ML-r²SCAN predicts that Na2ZnN2H2 [Pbcn] has a conduction-band effective mass of 0.33 m₀. ML-r²SCAN+rVV10 predicts that Pb (111) on top of fluorite-structured ThO2 (111) (remark: this method failed a lab check) has an interfacial work of separation of 0.46 J/m2. ML-r²SCAN predicts that monoclinic SnVS3 [P2_1/c, #14] has a room-temperature resistivity of 166 μΩ cm. ML-r²SCAN predicts that MgFeP [Pnma] has a free-carrier plasma frequency of 1.82 eV. ML-RPBE predicts that the (010) surface of Ag2N6H3O4CrBr·H2O [P21/c] has a N adsorption energy (RPBE) of 2.56 eV. ML-r²SCAN with HSE06 band edges predicts that the Mn(Sc) defect in trigonal AgScTe2 [P-3m1, #164] (optimal growth conditions for forming the defect) (remark: further charges may be stable) has a formation energy ΔEf with the Fermi level at the center of the bandgap of -0.07 eV. ML-r²SCAN+rVV10 predicts that the (21-31) surface plane of rhombohedral Rb3BiTe3 [R-3, #148] has a VBM depth below vacuum of 4.01 eV. ML-r²SCAN+rVV10 predicts that B0.46Si0.33Y0.21O1.21N0.3 glass (remark: a learned potential made the glass) has an energy of formation ΔEf of -2.58 eV/atom. ML-r²SCAN+U gives orthorhombic Ca3NbV12O32 [Cmcm, #63] a predicted band-gap energy of 0.88 eV. ML-r²SCAN+rVV10 predicts that a film of BaO (100) (Fm-3m) on B6O (0001) (R-3m) (remark: this method failed a lab check) has an interfacial work of separation of 0.93 J/m2. ML-r²SCAN gives the interface between crystalline AlW and amorphous Al2O3 (remark: a learned potential made the glass) an unrelaxed work of adhesion of 2.29 J/m2. ML-r²SCAN+rVV10 gives the PtS2 monolayer/Cd (10-10) interface a rigid work of separation of 0.51 J/m2. ML-r²SCAN predicts that tetragonal Ti2YMg3 [P4/mmm, #123] has a predicted band-gap energy of 0.00 eV. ML-r²SCAN+rVV10 predicts that the (11-1) surface of K2SiTe3 [C2/m] has a VBM depth below vacuum of 4.45 eV. ML-r²SCAN+rVV10 predicts that the InSe monolayer/Pt (111) interface has a rigid work of separation of 0.88 J/m2. ML-r²SCAN predicts that the (023) surface plane of orthorhombic TiZrCuGe4 [Cmcm, #63] has a surface formation energy of 1.41 J/m2. ML-r²SCAN gives a film of TaRu on β-Ga2O3 (001) an interfacial energy σ of -0.25 J/m2. ML-r²SCAN gives Al56Co20W8P16 glass (at.%) (remark: a learned potential made the glass) an energy of formation ΔEf of -0.20 eV/atom. ML-r²SCAN with hybrid band edges gives amorphous Zr0.6Al0.4O1.8 deposited on WSe2 monolayer (remark: a learned potential made the glass; this method failed a lab check) a conduction band discontinuity (barrier for electrons) of 1.25 eV. ML-r²SCAN+rVV10 gives a film of Ag2SO4 (011) (Fddd) on CuInSe2 (110) (I-42d) (remark: this method failed a lab check) an interfacial work of separation of 0.86 J/m2. an ML model of a learned potential predicts that amorphous Y36Si27Fe19Al18 oxide has a density ρ of 3.89 g cm⁻³. ML-HSE predicts that amorphous Si56Ta28Y16 oxynitride with 36% N (remark: a learned potential made the glass) has a predicted Eg including tail states of 3.60 eV. ML-r²SCAN predicts that rhombohedral Mg2Co2Pd3Pt20 [R3m, #160] has a formation energy per atom of -0.22 eV/atom. ML-r²SCAN+U gives the V(Ga) (q = 0) defect in cubic Ca2NbWGa6 [Fm-3m, #225] (Ga-rich conditions) an E_form of 1.53 eV. ML-r²SCAN gives monoclinic C12H28BrN [Cc, #9] (temperature: 300) an isotopically pure average lattice thermal conductivity at 300 K (r2SCAN, BTE) of 0.94 W/(m K). ML-r²SCAN+rVV10 predicts that a film of NbN (100) (Fm-3m) on Ta2AlC (0001) (P6_3/mmc) (remark: this method failed a lab check) has an interfacial work of separation of 3.56 J/m2. ML-r²SCAN+rVV10 gives TeO2–SiO2–Al2O3 glass (85 mol% TeO2, 11.4 mol% SiO2, 3.6 mol% Al2O3) (remark: a learned potential made the glass) a density ρ of 5.16 g cm⁻³. ML-HSE06 + SOC predicts that the GaAs/In0.125Al0.75Ga0.125P0.8125Sb0.1875 heterojunction grown on In0.25Al0.75P(001) (remark: this method failed a lab check) has a conduction band offset (In0.125Al0.75Ga0.125P0.8125Sb0.1875 relative to GaAs) of -0.19 eV. ML-HSE gives cubic CuYb2O4 [Fd-3m, #227] a predicted band-gap energy of 2.91 eV. ML-r²SCAN+rVV10 predicts that monoclinic C8H16N2O6S [C2/c, #15] has a mh of 13.5 m₀. ML-r²SCAN predicts that a film of WN on CdS (0001) has an interfacial energy σ of -0.77 J/m2. ML-r²SCAN predicts that triclinic ZnCuMo2O8 [P-1, #2] has a mh of 9.1 m₀.